# Properties predicted by machine learning for possibly hypothetical materials (not first-principles results)

Mg2MnOsO6 in P1, No. 1 was studied in ML-r2SCAN+U and HSE06, where its effective d_33 along the optimum direction equals 5.5 pC/N.
Ag6Ge4Si4BP13 in I-4, No. 82 was studied in ML-r2SCAN+rVV10 and r2SCAN, where its effective d_33 along the optimum direction equals 1.3 pC/N.